Estimates, from a fitted model

Under ambient conditions, Er2Ge2S7 has an ML-estimated linear expansion coefficient of 9.0 ×10⁻⁶ K⁻¹.
Under ambient conditions, BiLaS3 has an ML-estimated bulk modulus K of 47 GPa.
Under ambient conditions, Ta5Fe3 has an ML-estimated melting point of 2100 K.
Under ambient conditions, Sb0.26Sr0.74O2 has an ML-estimated room-temperature thermal conductivity of 1.27 W m⁻¹ K⁻¹.